Please note that all values here are machine-learned estimates of the indicated method's results, not actual calculations or measurements. Some random noise has been added.

Checked the ML-predicted HSE06 neutral-state binding energy for Cu occupying one W site next to the H-on-S substitution in monolayer WS2 and got about 1.98 eV.
Within the ML-predicted HSE06 approximation, the neutral-state binding energy for the Hf monovacancy immediately neighbouring one Au atom in place of a host Hf atom in Hf0.5Zr0.5O2 in hafnia's polar orthorhombic form, with Hf and Zr in alternate (001) planes takes the value about 0.95 eV.
With exchange and correlation described by ML-predicted HSE06, the defect-pair binding energy for the nearest-neighbour configuration of the Ag_i defect and Ru substituting for Zr in zircon, ZrSiO4 (remark: all defects neutral) is about 5.1 eV.
With the ML-predicted HSE06 functional, the neutral complex binding energy for an interstitial Al atom as a nearest neighbour of the Ga vacancy in GaSb works out to about 3.7 eV.
With the ML-predicted HSE06 functional, the binding energy for a pair of adjacent defects in monoclinic HfO2 comprising the Ni_i defect and the Si_O substitutional defect (remark: all defects neutral) works out to 3.3 eV.
For the complex binding energy (sum of the two neutral formation energies minus that of the neutral pair) for Bi substituting for Ga and an extra Al atom between lattice sites in adjacent positions in the Ga2O3 (C2/m) lattice, the ML-predicted HSE06 value is 1.0 eV.
